Approximate values: calculated results with some random noise added.

The table lists the approximate r²SCAN migration barrier for 3D percolation for Ge migration by the vacancy mechanism in SiC (F-43m, 3C, on Si's site, paired with a vacancy of Si, charge -1, unpaired electrons: 3) (remark: If the spin changes on the way, to 1 unpaired electrons, the barrier in r2SCAN could be as low as 3.52 eV; If the spin changes on the way, to 1 unpaired electrons, the barrier in HSE06 could be as low as 3.47 eV) as 3.46 eV.
When In on Hf's site next to N on O's site in monoclinic HfO2 (P21/c) is treated with approximate r²SCAN, the lowest total energy found for defects 3.84 Å apart minus that of the nearest pair in the -2 charge state is about 0.0 eV.
Method: approximate r2SCAN+rVV10 with HSE06 band edges; property: p-type Schottky barrier height; structure: P213 RhSi(100) on P42/mnm ZnF2(100) (remark: this method failed a lab check: a barrier's change between two metals on one substrate); value: 4.4 eV.
The partitioning energy (bulk Ge minus bulk Si) for Sb replacing Ge or Si at the interface between Ge and the Si(110) substrate (impurity sheet density 1.59×10¹⁴ cm⁻²), according to approximate HSE, is 0.07 eV.
For the crystalline TiZrC<sub>2</sub>/zirconia interface, with 2 interfacial O atoms per nm² (remark: a learned potential made the glass), we find the approximate r²SCAN work per unit area to separate the interface without relaxation to be about 4.82 J/m^2.
Next is a substitutional Sb impurity (As or P site) at the In<sub>0.5</sub>Ga<sub>0.5</sub>As/InP(001) interface (impurity sheet density 1.43×10¹⁴ cm⁻²), where approximate r²SCAN puts the impurity transfer energy from bulk InP to bulk In<sub>0.5</sub>Ga<sub>0.5</sub>As at about 0.0 eV.
Property: conduction band lineup (GeTe measured from KHgF<sub>3</sub>); system: Fm-3m GeTe(100) on Pm-3m KHgF3(100); approximate r2SCAN+rVV10 with HSE06 band edges value: about 0.18 eV.
The migration barrier E<sub>m</sub> in the [0 0 1] direction for Al migration by the vacancy mechanism in ZrO2 (P42/nmc, tetragonal, on Zr's site, paired with a vacancy of Zr, charge -5) (remark: The guest and the vacancy have formal charges of one sign, so they may repel, and be kept together only by the definition; With this defect the whole of the smaller supercell can distort from the tetragonal structure, and fall in r2SCAN by 0.8 eV; The lowest form's or the saddle's largest moves, in the smaller cell and then in HSE06, add up to over 0.8 Å, so HSE06's value is less sure), according to approximate r²SCAN, is 2.29 eV.
The approximate PBE0 result for the (+2/+1) level relative to the valence band maximum of a C dopant on an Al site complexed with a Zn dopant on an Al site in α-alumina (R-3c) is 1.6 eV.
With the approximate HSE functional, the (-1/-2) level relative to the valence band maximum for a C dopant on a N site complexed with antisite N on the O sublattice in sinoite (disilicon dinitride oxide) works out to 3.79 eV.
We report the approximate HSE binding energy of the complex (positive if bound) for E<sub>F</sub> = E<sub>v</sub> + E<sub>g</sub>/2 for an In dopant on a Hf site complexed with an In dopant on a Hf site in monoclinic hafnium oxide as -0.4 eV.
The table lists the approximate r²SCAN migration barrier for 3D percolation for migration of the As interstitial in anatase titanium dioxide (I4<sub>1</sub>/amd, charge state +5) as 1.60 eV.
If approximate HSE is used for C in place of As or P at the interface of In0.5Al0.5As on InP(001) (1.43×10¹⁴ per cm²), the resulting dopant energy at the interface relative to that in bulk InP is about -0.3 eV.
Checked the approximate r²SCAN upper limit of the migration energy within the (0 1 0) plane for migration of the W interstitial in polar orthorhombic hafnium oxide (Pca2<sub>1</sub>, charge state +6) and got 2.50 eV.
We report the approximate HSE06 + SOC valence band lineup (Al<sub>0.25</sub>Ga<sub>0.75</sub>As measured from InAs<sub>0.125</sub>P<sub>0.875</sub>) for Al0.25Ga0.75As/InAs0.125P0.875 on In0.3125Ga0.6875As(001) as about 0.09 eV.
In the approximate r2SCAN with HSE06 band edges description of O-terminated diamond(100) contacted by ZrRh<sub>3</sub> (remark: this method failed its lab check), the p-type Schottky barrier height is 1.98 eV.
